# Predictions of a model fitted to DFT for materials that may not exist (not calculations)

crystal; symmetry; case; theory; remark; result
S2SnSiN4; P21212; -; ML-GW (G0W0@r2SCAN); -; predicted E_gap 3.26 eV
PdRuO4; I-4m2; -; ML-r²SCAN; -; formation energy -0.74 eV/atom
orthorhombic ZrGe2O6; Pbcn; -; ML-r²SCAN; -; static relative permittivity 18.8
rhombohedral Zn3In2Sb2N2; R3m; -; ML-r²SCAN; -; bulk elastic modulus 77 GPa
monoclinic ordered Bi2Se0.5S2.5; C2/m; (010) facet, from the bulk band edges; ML-HSE; -; ionization energy 5.56 eV
tetragonal ZrRu5Si4; P4/mmm; (110) facet; ML-r²SCAN; -; DFT-r2SCAN H2O adsorption energy -0.87 eV
monoclinic bismuth oxyselenide; C2/c; N-for-O substitution (NO); ML-r2SCAN+rVV10 with HSE06 band edges; further charges may be stable; transition level ε(+/0) measured from the VBM 0.36 eV
cubic copper; Fm-3m; Sr in dilute solid solution; ML-r²SCAN; -; enthalpy of dissolution of the solute from its elemental form 2.96 eV
Sb(0001) deposited on YF3(111); -; -; ML-r2SCAN+rVV10 with HSE06 band edges; -; E_c − E_F at the interface 4.49 eV
Cu(110) contact to SnS monolayer; -; -; ML-r2SCAN+rVV10; -; work of adhesion W_adh for rigid separation 1.42 J m⁻²
Ti; P6/mmm; dilute P solute; ML-r²SCAN; -; enthalpy of dissolution of the solute from its elemental form -1.91 eV
trigonal ZrP2O6F2; P-3m1; (0001) facet, from the bulk band edges; ML-HSE; -; ionization energy 9.07 eV
tetragonal Mg2MnAl2; I4mm; -; ML-r²SCAN; without LO-TO splitting; maximum zone-center phonon frequency (no LO-TO splitting) 337 cm⁻¹
amorphous 61Al2O3–23.8Sc2O3–5.7La2O3–9.5SiO2 (mol%); -; -; an ML model of a learned potential; -; density (d) 3.42 g/cm3
largely disordered BeZr/a-Al2O3 gate stack, interfacial oxygen 4.5 nm⁻²; -; -; ML-r²SCAN; a learned potential made the glass; work of adhesion W_ad for rigid separation 3.04 J m⁻²
orthorhombic ordered Zn0.5Cd0.5S; Pmn21; Cd-site vacancy (VCd), in the growth limit that most favours this defect; ML-r2SCAN+rVV10 with HSE06 band edges; further charges may be stable; defect formation energy at mid-gap 1.61 eV